The (11-20) face of AgCuF$_3$ in No. 167 (from the bulk band edges) was studied in ML-HSE, where its ionisation energy equals 7.79 eV. Within ML-r²SCAN, Au2RuO5 in C2/m is found to have a heat of formation of -0.46 eV/atom. Within ML-r²SCAN, Se$_{77}$La$_{23}$ glass (remark: a learned potential made the glass) is found to have a static dielectric constant of 19.0. Within ML-r2SCAN with HSE06's shift, As$_{42}$Zn$_{31}$Te$_{27}$ glass (remark: a learned potential made the glass; this method failed a lab check) is found to have a predicted Tauc optical gap of 1.07 eV. Na$_2$GaReI$_6$ in No. 146 was studied in ML-r2SCAN+rVV10, where its CBM effective mass equals 2.51 m_0. the AuAl$_2$(111)/1L antimonene contact was studied in ML-r2SCAN+rVV10, where its energy per unit area to separate the interface into unrelaxed slabs equals 0.87 J/m2. Within ML-r2SCAN+rVV10 with HSE06 band edges, an arsenic-on-tin antisite (AsSn) in Ba$_5$Sn$_2$As$_6$ in No. 55 (remark: further charges may be stable) is found to have a charge-state transition level (1+/0) referenced to the VBM of 0.34 eV. SrMg$_5$Se$_6$ in No. 12 was studied in ML-r2SCAN+rVV10, where its CBM effective mass equals 0.33 m_0. SrHf$_3$Te$_3$O$_{13}$ in No. 2 was studied in ML-HSE, where its predicted electronic band gap equals 4.58 eV. Within ML-r²SCAN, the (11-1) face of Y$_4$CTe$_2$ in No. 12 is found to have a N adsorption energy (r2SCAN) of -2.56 eV. CaMg2As2O8 in I41cd was studied in ML-r²SCAN, where its effective mass of holes equals 6.4 m_0. Scandium diffusion via vacancies in GaScSb$_2$ in No. 122 (ion charge: 3, path: the easiest) was studied in ML-r2SCAN+rVV10 on a learned potential's paths, where its migration energy equals 0.90 eV. Within ML-r²SCAN, a neutral zirconium vacancy (VZr) in Zr$_3$GeC$_2$ in No. 194 (at the Zr-rich extreme) is found to have a formation enthalpy of 5.32 eV. IrWSe$_4$ in No. 8 was studied in ML-r2SCAN+rVV10, where its low-frequency dielectric constant equals 13.6. amorphous Hf64Sc15B12Y9 oxide was studied in ML-r2SCAN+rVV10 (remark: a learned potential made the glass), where its density ρ equals 7.71 g/cc. A neutral barium vacancy (VBa) in Ba$_3$YN$_3$ in No. 176 (at the Ba-rich extreme) was studied in ML-r²SCAN, where its formation enthalpy equals 3.12 eV.